Estimated by a model fitted to DFT

ML-estimated r²SCAN+rVV10 run on Ca(001) on a LiTaO3(11−20) (lithium niobate type) substrate (remark: this method failed a lab check: a work of adhesion's change between two substrates) finished: interfacial cleavage energy = 1.59 J/m^2